Machine-learning estimates, not calculations

{"formula": "calcium fluoride (110) (Fm-3m)/Y3TaO7(100) (C2221) junction", "xc": "ML-estimated r2SCAN+rVV10", "work of separation [J/m2]": 1.28}
{"formula": "Fddd TiSi2(111) on Fdd2 Sr3P4(110)", "xc": "ML-estimated r2SCAN+rVV10", "remark": "this method failed a lab check: work of separation", "work of separation [J/m2]": 1.08}
{"formula": "lanthanum dihydride (111) (Fm-3m)/lead titanate (100) (P4mm) junction", "xc": "ML-estimated r2SCAN+rVV10", "remark": "this method failed a lab check: work of separation", "work of separation [J/m2]": 1.61}
{"formula": "CuAl(10-1) (C2/m)/yttrium tetraboride (110) (P4/mbm) junction", "xc": "ML-estimated r2SCAN+rVV10", "work of separation [J/m2]": 3.42}
{"formula": "Ti2GaN(10-10) (P63/mmc)/titanium trialuminide (001) (I4/mmm) junction", "xc": "ML-estimated r2SCAN+rVV10", "work of separation [J/m2]": 2.06}
{"formula": "Zr2Se(010) (Pnnm)/yttrium orthovanadate (100) (I41/amd) junction", "xc": "ML-estimated r2SCAN+rVV10", "remark": "this method failed a lab check: work of separation", "work of separation [J/m2]": 1.98}
{"formula": "TmTl(111) (Pm-3m)/CaNb2O4(010) (Pbcm) junction", "xc": "ML-estimated r2SCAN+rVV10", "remark": "this method failed a lab check: work of separation", "work of separation [J/m2]": 1.66}
{"formula": "Cu2SnTe3(010) (Imm2)/copper aluminum ditelluride (110) (I-42d) junction", "xc": "ML-estimated r2SCAN+rVV10", "remark": "this method failed a lab check: work of separation", "work of separation [J/m2]": 0.93}
{"formula": "tungsten carbide (10-10) (P-6m2)/SrCaSi(001) (Pnma) junction", "xc": "ML-estimated r2SCAN+rVV10", "remark": "this method failed a lab check: work of separation", "work of separation [J/m2]": 2.06}
{"formula": "germanium telluride (111) (Fm-3m)/RbDyS2(0001) (R-3m) junction", "xc": "ML-estimated r2SCAN+rVV10", "work of separation [J/m2]": 0.6}
{"formula": "Zr3GeO8(001) (I-42m)/Cs2PtC2(11-20) (P-3m1) junction", "xc": "ML-estimated r2SCAN+rVV10", "work of separation [J/m2]": 0.79}
{"formula": "Fm-3m Pb(100) on Cmmm Ta5B6(010)", "xc": "ML-estimated r2SCAN+rVV10", "work of separation [J/m2]": 2.02}
{"formula": "F-43m LiZnP(110) on F-43m BAs(110)", "xc": "ML-estimated r2SCAN+rVV10", "work of separation [J/m2]": 0.93}
{"formula": "TiAl(101) on W2B(101) (CuAl2 structure)", "xc": "ML-estimated r2SCAN+rVV10", "remark": "this method has passed no lab check, and failed one on pairs that react", "work of separation [J/m2]": 4.47}
{"formula": "dihafnium silicide (001) (I4/mcm)/Ca3GeO(121) (Imma) junction", "xc": "ML-estimated r2SCAN+rVV10", "remark": "this method failed a lab check: work of separation", "work of separation [J/m2]": 1.3}
{"formula": "iron palladium (101) (P4/mmm)/holmium(10-11) (P63/mmc) junction", "xc": "ML-estimated r2SCAN+rVV10", "work of separation [J/m2]": 3.34}